Surrogate-model predictions

| crystal | system | method | migration barrier [eV] |
|---|---|---|---|
| monoclinic HfO<sub>2</sub> | interstitial tungsten diffusion, net charge +6 | ML-predicted r2SCAN | 2.44 |